Calculated results with some random noise added

crystal	space group	system	functional	remark	binding energy of the complex (> 0 is attractive) for neutral pair from neutral constituents [eV]
HfO2	Pca21	Sr on Hf's site next to Ti on Hf's site	approximate hybrid DFT (HSE06)	the host may rearrange around Sr_Hf–Ti_Hf(0)	0.33